Predictions of a model fitted to DFT for possibly hypothetical materials.

## tetragonal PtMg8 (No. 139)
ML-r2SCAN results
interband part of Im ε(ω) at a photon energy of 0.75 eV: 63